At the ML-HSE06 with spin–orbit coupling level, Zn0.9375Mg0.0625Se/Al0.25Ga0.75As0.875Sb0.125 on GaAs(001) (remark: this method failed a lab check) shows an electron barrier from the first layer into the second of 0.12 eV.
At the ML-HSE06 with spin–orbit coupling level, In0.875Ga0.125P/GaP0.4375Sb0.5625, coherently strained to (001)-oriented GaSb (remark: this method failed a lab check) shows an electron barrier from the first layer into the second of 0.23 eV.
At the ML-HSE06 with spin–orbit coupling level, Ge/Si0.9375Sn0.0625 on Si0.75Ge0.25(001) (remark: this method failed a lab check) shows an electron barrier from the first layer into the second of -0.44 eV.
According to ML-HSE06 with spin–orbit coupling, In0.6875Al0.3125P/Al0.3125Ga0.6875As0.8125Sb0.1875, coherently strained to (110)-oriented GaAs (remark: this method failed a lab check) has an electron barrier from the first layer into the second of 0.05 eV.
According to ML-HSE06 with spin–orbit coupling, InAs0.375P0.625/Zn0.625Cd0.375S0.5625Se0.4375, coherently strained to (110)-oriented GaAs (remark: this method failed a lab check) has an electron barrier from the first layer into the second of 0.15 eV.
According to ML-HSE06 with spin–orbit coupling, GaAs0.8125P0.1875/InAs0.3125P0.6875, coherently strained to (001)-oriented GaSb (remark: this method failed a lab check) has an electron barrier from the first layer into the second of 0.06 eV.
At the ML-HSE06 with spin–orbit coupling level, AlP0.25Sb0.75/In0.25Al0.75Sb, coherently strained to (001)-oriented GaSb (remark: this method failed a lab check) shows an electron barrier from the first layer into the second of 0.35 eV.
At the ML-HSE06 with spin–orbit coupling level, CdS0.6875Se0.3125/AlP, coherently strained to (001)-oriented InAs (remark: this method failed a lab check) shows an electron barrier from the first layer into the second of 0.30 eV.
At the ML-HSE06 with spin–orbit coupling level, GaAs/Al0.6875Ga0.3125As on GaSb(001) (remark: this method failed a lab check) shows an electron barrier from the first layer into the second of 0.58 eV.
At the ML-HSE06 with spin–orbit coupling level, InP0.4375Sb0.5625/Cd0.875Mg0.125S0.8125Se0.1875, coherently strained to (001)-oriented AlSb (remark: this method failed a lab check) shows an electron barrier from the first layer into the second of 0.00 eV.
According to ML-HSE06 with spin–orbit coupling, Si/ZnSe0.8125Te0.1875, coherently strained to (001)-oriented GaAs (remark: this method failed a lab check) has an electron barrier from the first layer into the second of 0.63 eV.
According to ML-HSE06 with spin–orbit coupling, In0.375Al0.375Ga0.25As/AlAs, coherently strained to (110)-oriented InP (remark: this method failed a lab check) has an electron barrier from the first layer into the second of 0.38 eV.
According to ML-HSE06 with spin–orbit coupling, In0.5625Al0.4375As/In0.1875Al0.8125As0.625Sb0.375 on InP(001) (remark: this method failed a lab check) has an electron barrier from the first layer into the second of 0.54 eV.
According to ML-HSE06 with spin–orbit coupling, Al0.25Ga0.75As0.5P0.5/Si0.875Sn0.125, coherently strained to (001)-oriented Si0.5Ge0.5 (remark: this method failed a lab check) has an electron barrier from the first layer into the second of -0.42 eV.
At the ML-HSE06 with spin–orbit coupling level, Hg0.6875Zn0.1875Cd0.125Te/Hg0.25Cd0.75Te on CdTe(110) (remark: this method failed a lab check) shows an electron barrier from the first layer into the second of 0.48 eV.
At the ML-HSE06 with spin–orbit coupling level, In0.4375Al0.1875Ga0.375As0.625P0.375/AlAs, coherently strained to (001)-oriented GaP0.625Sb0.375 (remark: this method failed a lab check) shows an electron barrier from the first layer into the second of 0.11 eV.
According to ML-HSE06 with spin–orbit coupling, GaAs/Si0.78125Ge0.21875, coherently strained to (110)-oriented GaAs (remark: this method failed a lab check) has an electron barrier from the first layer into the second of -0.30 eV.
According to ML-HSE06 with spin–orbit coupling, AlAs0.875Sb0.125/In0.75Al0.25As0.4375P0.5625, coherently strained to (110)-oriented GaSb (remark: this method failed a lab check) has an electron barrier from the first layer into the second of -0.45 eV.
According to ML-HSE06 with spin–orbit coupling, In0.3125Ga0.6875As0.375Sb0.625/Al0.6875Ga0.3125As0.25Sb0.75 on GaSb(001) (remark: this method failed a lab check) has an electron barrier from the first layer into the second of 0.80 eV.
According to ML-HSE06 with spin–orbit coupling, In0.625Al0.375As0.6875Sb0.3125/InSb, coherently strained to (001)-oriented GaSb (remark: this method failed a lab check) has an electron barrier from the first layer into the second of 0.18 eV.
According to ML-HSE06 with spin–orbit coupling, In0.125Ga0.875As/In0.5625Al0.4375P, coherently strained to (001)-oriented InP (remark: this method failed a lab check) has an electron barrier from the first layer into the second of 0.58 eV.
According to ML-HSE06 with spin–orbit coupling, MgS0.4375Se0.5625/Al0.6875Ga0.3125As0.25Sb0.75, coherently strained to (001)-oriented GaSb (remark: this method failed a lab check) has an electron barrier from the first layer into the second of 0.14 eV.
At the ML-HSE06 with spin–orbit coupling level, Mg0.125Zn0.875O/Mg0.125Cd0.125Zn0.75O, coherently strained to (10−10)-oriented ZnO (remark: this method failed a lab check) shows an electron barrier from the first layer into the second of -0.29 eV.
According to ML-HSE06 with spin–orbit coupling, In0.9375Ga0.0625P/InAs0.9375P0.0625, coherently strained to (001)-oriented GaAs (remark: this method failed a lab check) has an electron barrier from the first layer into the second of -0.43 eV.